Approximate values from a learned model for possibly hypothetical materials

We ran ML-DD-RSH-CAM on Au on Ge's site in PtGeSe3 in C2/m (remark: further charges may be stable) and found that its donor level (+/0) above E_v is 0.47 eV.